{"formula": "Cs3Ge2Br7", "sg": "I4/mmm", "xc": "ML-DFT-HSE06", "predicted energy band gap [eV]": 1.40}